Output of a DFT surrogate for possibly hypothetical materials.

With ML-DFT-r2SCAN, we obtain for the Al2O3/crystalline HfTaC2 interface, interfacial oxygen 7 nm⁻² (remark: a learned potential made the glass) an unrelaxed Wad of 1.8 J/m^2. With ML-HSE06 + SOC, we obtain for the ZnTe/CdSTe (Te fraction 0.125) interface, (001) orientation, at the in-plane lattice constant of GaSb (remark: this method failed a lab check) an Ev(ZnTe) - Ev(CdS0.875Te0.125) of 0.8 eV. Calculations on melt-quenched amorphous Te0.9B0.05Ge0.05 with ML-r2SCAN+rVV10 (remark: a learned potential made the glass) yield a density ρ of 5.5 g/cm3. Calculations on melt-quenched amorphous silicon aluminum oxynitride (Si0.66Al0.34O0.483N0.898) with ML-DFT-r2SCAN (remark: a learned potential made the glass) yield an εs of 8.